Machine-learning estimates, not calculations

monoclinic HfO2, substitutional Li on the Hf site adjacent to Sr occupying one Hf site by ML-HSE06 => equilibrium binding energy at the conduction band's bottom -0.89 eV